Machine-learning estimates, not calculations

Formula, Theory, Remark, Work of separation W_sep [J/m²]
Fd-3m Si(111) on P213 OsSi(100), ML-r²SCAN+rVV10, -, 3.59
N-terminated Ti3AlN(111) (antiperovskite type)/Fe(110) interface, ML-r²SCAN+rVV10, "this method has passed no lab check, and failed one on pairs that react", 4.01
film of orthorhombic VB(111) on loellingite FeAs2(010), ML-r²SCAN+rVV10, this method failed a lab check: work of separation, 2.39
film of P-AuBr(001) on hexagonal K3As(0001), ML-r²SCAN+rVV10, -, 0.66